Estimates, from a fitted model

# ML-estimated Debye temperature θ_D [K]
CaAgPb | 193
SnW<sub>2</sub>N | 295
YIr<sub>3</sub> | 197
KLu(TeO<sub>4</sub>)<sub>2</sub> | 332
Sr<sub>10</sub>Nb<sub>15</sub>Al<sub>3</sub>Si<sub>12</sub> | 332
Mo<sub>4</sub>Al<sub>19.5</sub>O<sub>1.5</sub> | 484
VLi<sub>2</sub>MnN<sub>3</sub> | 528
Zr<sub>2</sub>SnB<sub>2</sub>Os<sub>5</sub> | 344